Estimates for ideal, clean interfaces

At the ML-r²SCAN+rVV10 level, P2/c MgWO₄(010) covered by P2₁3 PtAl(110) (remark: this method failed a lab check: work of separation) shows a W_sep of 1.23 J m⁻².
At the ML-r²SCAN+rVV10 level, Fm-3m La(111) on P42/mnm SnO2(110) (remark: this method failed a lab check: work of separation) shows a W_sep of 3.26 J m⁻².
According to ML-r²SCAN+rVV10, Fm-3m TiN(100) covered by Fm-3m Au(111) has a W_sep of 1.56 J m⁻².
According to ML-r²SCAN+rVV10, Cmcm Pd₃Te₂(021) covered by Cmcm ZrTe₅(010) has a W_sep of 0.65 J m⁻².
At the ML-r²SCAN+rVV10 level, Pm-3m KZnF₃(110) covered by P4₁2₁2 SiO₂(100) shows a W_sep of 2.23 J m⁻².
At the ML-r²SCAN+rVV10 level, R-3m Ti₅Al₂C₃(0001) covered by P2₁/c Co₂Al₉(101) shows a W_sep of 4.11 J m⁻².
According to ML-r²SCAN+rVV10, Ir(001) on MgSiN₂(100) (remark: this method failed its lab check) has a W_sep of 2.88 J m⁻².
According to ML-r²SCAN+rVV10, Al(111) on BiOCl(001) (remark: this method failed a lab check: a work of adhesion's change between two substrates) has a W_sep of 0.32 J m⁻².
At the ML-r²SCAN+rVV10 level, La(111) on VN(110) (rock salt structure) (remark: this method has passed no lab check, and failed one on pairs that react) shows a W_sep of 3.21 J m⁻².
According to ML-r²SCAN+rVV10, F-43m TiPtSn(100) covered by Pm-3m NdZn(111) (remark: this method failed a lab check: work of separation) has a W_sep of 2.66 J m⁻².
At the ML-r²SCAN+rVV10 level, Fd-3m YPt₂(111) covered by Fm-3m DyH₂(111) shows a W_sep of 2.48 J m⁻².
According to ML-r²SCAN+rVV10, Pm-3m ZrRh₃(111) covered by R-3m PdCoO₂(01-15) has a W_sep of 3.08 J m⁻².
According to ML-r²SCAN+rVV10, Pnma Ca2Si(001) on P4/nmm Ba2OTe(001) has a W_sep of 0.49 J m⁻².
At the ML-r²SCAN+rVV10 level, Immm Sr₂PdO₃(001) covered by F-43m SiGe(110) shows a W_sep of 0.58 J m⁻².
According to ML-r²SCAN+rVV10, Immm Nb3B4(101) on Fm-3m Ir(110) has a W_sep of 5.54 J m⁻².
At the ML-r²SCAN+rVV10 level, Pm-3m TiTc(100) covered by P-3m1 Ti₂O(10-10) shows a W_sep of 6.09 J m⁻².